Estimates, from a fitted model

Each compound, then its ML-estimated mean atomic volume [Å^3]
KMn3H8Cl7O4 16.05
Au1 Ge2 S3 Sb1 Te2 25.2
Al2 Ba3 Cu2 Rb2 S10 25.8
CdN2H16C5Cl2O9 9.90
H12 K6 Pd9 Se14 Si4 19.93
BiSn 30.7
Ag2 Co1 Ge1 S4 (I-42m) 20.8
La5 Si41 18.71
Ba2 Bi2 Co2 O1 25.6
Ge2 O7 Pr1 Y1 13.61
Pb3 Zr1 25.6
Ba2 Br1 Gd1 O6 15.81
Ba2Li0.99OsO6F0.01 13.39
Eu1 Hg1 Sn1 27.5
Cu2 Hf2 La2 O11 Sr2 12.95
C4 K3 N4 O2 S1 17.73